These calculated values have been blurred a little, so none is exact

crystal	system	method	binding energy (positive if they attract) (between neutral defects) [eV]
ferroelectric orthorhombic HfO2	Ti_Hf-Y_Hf pair	approximate HSE06	0.16